| formula | space group | case | functional | remark | result |
|---|---|---|---|---|---|
| Ba3Si4 | P42/mnm | - | ML-r²SCAN | - | average linear thermal expansion coefficient at 300 K 13.3 ×10⁻⁶ K⁻¹ |
| Ba6RhP | No. 148 | single P ↔ Rh site swap, charge: 0 | ML-r²SCAN | - | antisite pair formation energy (nearby sites) 0.28 eV |
| non-crystalline Al23.4Si17.7O36N23 | - | - | ML-r2SCAN+rVV10 | a learned potential made the glass | ΔE_f -2.30 eV/atom |
| CeMoO4Br | No. 12 | - | ML-HSE | - | predicted bandgap energy 2.54 eV |
| Sn5AgAs | P4/mmm | - | ML-r²SCAN | - | bulk modulus K 54 GPa |
| film of cubic silver chloride (100) on cubic copper(I) iodide (110) | - | - | ML-r2SCAN+rVV10 with HSE06 band edges | - | valence band offset (film relative to the substrate) -1.02 eV |
| PbMnO3(SO3) | No. 140 | - | ML-r²SCAN | - | effective mass of a hole (m*_h) 1.42 m_e |
| non-crystalline Sb-Se-Zr-As (36 at.% Se, 21 at.% Zr and 4 at.% As, balance Sb) | - | - | ML-r2SCAN with HSE06's shift | a learned potential made the glass; this method failed a lab check | predicted Tauc gap 1.03 eV |